Estimates for ideal, clean interfaces

ML-r2SCAN+rVV10 run on rhombohedral CaPtF6(11-20)/hexagonal Si3N4(10-10) stack finished: work per unit area to separate the interface into two free surfaces = 2.19 J m-2
ML-r2SCAN+rVV10 run on Fm-3m MnS(100) on P-3m1 SrMg2N2(10-11) finished: work per unit area to separate the interface into two free surfaces = 1.02 J m-2
ML-r2SCAN+rVV10 run on cubic AlAs(110)/rhombohedral RbLaSe2(10-14) stack finished: work per unit area to separate the interface into two free surfaces = 0.37 J m-2
ML-r2SCAN+rVV10 run on Pm-3m NdB6(111) on P-62m Pd2Ge(11-21) finished: work per unit area to separate the interface into two free surfaces = 1.91 J m-2
ML-r2SCAN+rVV10 run on P63/mmc Pt2Si3(0001) on P21/m Nb2Se3(10-1) finished: work per unit area to separate the interface into two free surfaces = 0.89 J m-2
ML-r2SCAN+rVV10 run on tetragonal Sn(110)/cubic CdTe(111)B stack (remark: this method failed a lab check: work of separation) finished: work per unit area to separate the interface into two free surfaces = 0.69 J m-2
ML-r2SCAN+rVV10 run on Pm-3m ThTe(111) on P3121 IrGe4(0001) finished: work per unit area to separate the interface into two free surfaces = 3.16 J m-2
ML-r2SCAN+rVV10 run on Fd-3m LiZn(111) on Imm2 Cu2SnTe3(010) finished: work per unit area to separate the interface into two free surfaces = 1.09 J m-2
ML-r2SCAN+rVV10 run on fcc Au(111)/tetragonal Nb3Si(110) stack finished: work per unit area to separate the interface into two free surfaces = 3.92 J m-2
ML-r2SCAN+rVV10 run on cubic TiN(100)/delafossite CuCrO2(1-102) stack (remark: this method failed a lab check: work of separation) finished: work per unit area to separate the interface into two free surfaces = 2.12 J m-2
ML-r2SCAN+rVV10 run on P63/mmc Nb2AlC(0001) on Immm CsS(011) (remark: this method failed a lab check: work of separation) finished: work per unit area to separate the interface into two free surfaces = 2.18 J m-2
ML-r2SCAN+rVV10 run on tetragonal HfO2(100)/α-Li3N(10-10) stack finished: work per unit area to separate the interface into two free surfaces = 1.83 J m-2
ML-r2SCAN+rVV10 run on P42/mnm IrO2(101) on Fm-3m GdSb(100) finished: work per unit area to separate the interface into two free surfaces = 2.93 J m-2
ML-r2SCAN+rVV10 run on cubic LaH2(111)/hexagonal Cr2AlC(0001) stack finished: work per unit area to separate the interface into two free surfaces = 2.34 J m-2
ML-r2SCAN+rVV10 run on trigonal CaCd2Sb2(0001)/rhombohedral BaTiO3(11-20) stack finished: work per unit area to separate the interface into two free surfaces = 0.7 J m-2
ML-r2SCAN+rVV10 run on Fm-3m Au(111) on Pm-3m PrB6(111) finished: work per unit area to separate the interface into two free surfaces = 1.85 J m-2
ML-r2SCAN+rVV10 run on interface between Ca(111) and Ta-terminated Ta2AlC(0001) (211 MAX type) (remark: this method has passed no lab check, and failed one on pairs that react) finished: reversible work per unit area to separate the interface into two free surfaces = 2.3 J m-2
ML-r2SCAN+rVV10 run on Fd-3m YPt2(110) on P63/mmc Ti3SiC2(0001) finished: work per unit area to separate the interface into two free surfaces = 4.36 J m-2
ML-r2SCAN+rVV10 run on interface between TiAl(101) and Ti-terminated Ti3SiC2(0001) (312 MAX type) (remark: this method has passed no lab check, and failed one on pairs that react) finished: reversible work per unit area to separate the interface into two free surfaces = 3.94 J m-2
ML-r2SCAN+rVV10 run on rhombohedral Bi3Se4(0001)/orthorhombic PbCl2(001) stack (remark: this method failed a lab check: work of separation) finished: work per unit area to separate the interface into two free surfaces = 0.31 J m-2
ML-r2SCAN+rVV10 run on monoclinic CoGe(100)/α2-Ti3Al(10-10) stack finished: work per unit area to separate the interface into two free surfaces = 4.28 J m-2
ML-r2SCAN+rVV10 run on orthorhombic Nb2B3(010)/tetragonal Hf3Ge2(100) stack finished: work per unit area to separate the interface into two free surfaces = 4.01 J m-2
ML-r2SCAN+rVV10 run on Pm-3m ScAl3(111) on Pm-3m YPd3(111) finished: work per unit area to separate the interface into two free surfaces = 3.36 J m-2
ML-r2SCAN+rVV10 run on SnSe(010) [Cmcm]/orthorhombic BaCu2Se2(100) stack finished: work per unit area to separate the interface into two free surfaces = 0.69 J m-2
ML-r2SCAN+rVV10 run on rhombohedral RbDyS2(11-20)/orthorhombic Li2PdO2(001) stack finished: work per unit area to separate the interface into two free surfaces = 0.63 J m-2
ML-r2SCAN+rVV10 run on orthorhombic perovskite SrRuO3(010)/tetragonal TiGa3(001) stack finished: work per unit area to separate the interface into two free surfaces = 3.87 J m-2
ML-r2SCAN+rVV10 run on tetragonal Y2BiO2(101)/tetragonal VNi3(101) stack finished: work per unit area to separate the interface into two free surfaces = 2.49 J m-2
ML-r2SCAN+rVV10 run on orthorhombic LiC(112)/cubic Li2Te(111) stack finished: work per unit area to separate the interface into two free surfaces = 0.61 J m-2
ML-r2SCAN+rVV10 run on monoclinic Ir4Si5(001)/orthorhombic GeSe(100) stack (remark: this method failed a lab check: work of separation) finished: work per unit area to separate the interface into two free surfaces = 1.18 J m-2
ML-r2SCAN+rVV10 run on orthorhombic V3B4(001)/cubic ScF3(110) stack (remark: this method failed a lab check: work of separation) finished: work per unit area to separate the interface into two free surfaces = 1.05 J m-2
ML-r2SCAN+rVV10 run on P63mc CdS(11-20) on Ibam Ba2ZnBi2(010) finished: work per unit area to separate the interface into two free surfaces = 0.91 J m-2
ML-r2SCAN+rVV10 run on cubic RuAl(100)/hexagonal ZnO(10-10) stack (remark: this method failed a lab check: work of separation) finished: work per unit area to separate the interface into two free surfaces = 2.31 J m-2